Estimated by a model fitted to DFT

When hexagonal Ti3SiC2(10-12) deposited on hexagonal NbSe2(0001) is calculated with ML-predicted r²SCAN+rVV10, the work of interfacial separation is 1.23 J/m².
We ran ML-predicted r²SCAN+rVV10 on orthorhombic MoGe2(001) deposited on tetragonal GdVO4(100) (remark: this method failed a lab check: work of separation) and found that its work of interfacial separation is 1.35 J/m².
When Fm-3m Rh(110) on Fm-3m VN(100) is calculated with ML-predicted r²SCAN+rVV10, the work of interfacial separation is 2.87 J/m².
When Im-3m Mo(110) on R-3c Zr3O(0001) is calculated with ML-predicted r²SCAN+rVV10, the work of interfacial separation is 4.64 J/m².